Output of a DFT surrogate for materials that may not exist (not simulated directly).

- SrCu2F8 (I422): ML-DFT-r2SCAN mn* parallel to the (001) plane 11 m_e
- cubic Er4MgGa12 (Im-3m): ML-DFT-r2SCAN position of the reflectivity dip 593 nm
- monoclinic NiMn2Al4 (C2/m): ML-DFT-r2SCAN minimum plasma frequency 2.6 eV
- monoclinic C6F4S2O4 (P21/c): ML-r2SCAN+rVV10 shifted to the HSE06 gap predicted excess of the optical onset over the energy gap 0.06 eV
- BaO(001) with a Cd(0001) overlayer: ML-r2SCAN+rVV10 (remark: this method failed a lab check) Young contact angle θY 60 °
- tetragonal Eu2Pu4Am14Se5O35 (P-4m2): ML-DFT-r2SCAN Young's modulus 128 GPa
- orthorhombic SbTe3 (C222): ML-r2SCAN+rVV10 bulk modulus 37 GPa
- orthorhombic K4Br3Cl (Cmmm): ML-r2SCAN shifted to the HSE06 gap+SOC Δn(589 nm) 0.0010
- rhombohedral Ca3C2 (R-3m): ML-DFT-r2SCAN cohesive energy of the solid 4.5 eV per atom
- monoclinic HfZr5C5 (C2/m): ML-DFT-r2SCAN formation energy per atom including spin-orbit coupling -0.9 eV per atom
- triclinic Bi4CoGa3O8(AsO4)4 (P-1): ML-r2SCAN+U predicted band gap including spin-orbit coupling 1.4 eV
- tetragonal CaLa2FeSb (P4/mmm): ML-r2SCAN+rVV10 cohesive energy including spin-orbit coupling 4.1 eV per atom
- Zn3MoN4 (Pmn21), at 300 K: ML-DFT-r2SCAN median vg (heat carriers) 3.0 km/s
- ScTaIr2Sb2 (Pmn21): ML-r2SCAN shifted to the HSE06 gap real part of the refractive index for E ∥ c at 589 nm 4.6
- tetragonal NiTe (P42/m): ML-DFT-r2SCAN F_vib(298 K) -35 meV atom⁻¹